Predictions of a model fitted to DFT (not first-principles results)

## CaPb2GeSe4 [P2/m]
ML-r2SCAN results
non-SOC r2SCAN band gap: 0.40 eV